Within ML-DFT-HSE06, Ba2Ni3F10 (C2/m) is found to have an electronic dielectric constant of 2.5.

the TaN/In2AsP (001) contact was studied in ML-DFT-r2SCAN, where its interface energy per unit area equals -0.4 J m-2.

Within ML-DFT-r2SCAN, Eu6Cu22In (Fm-3m) is found to have an estimated band gap of 0.0 eV.

Within ML-DFT-r2SCAN, the (110) surface of KNb13O33 (C2/m) is found to have an E_vac − E_VBM of 6.3 eV.

Within ML-DFT-r2SCAN, SnSb2N(10-10) surface (P-62m) is found to have a r²SCAN ΔE_ads(O) of 0.4 eV.

MgRu2Ag2(111) surface (P4/mbm) was studied in ML-DFT-r2SCAN, where its work function equals 4.2 eV.

Within ML-r2SCAN with HSE06 band edges, the Y3Au2/3C-SiC (110) contact (remark: this method failed a lab check) is found to have an electron injection barrier of 0.6 eV.

LaH3O3 (C2/m) was studied in ML-r2SCAN+rVV10, where its electron effective mass equals 0.9 m0.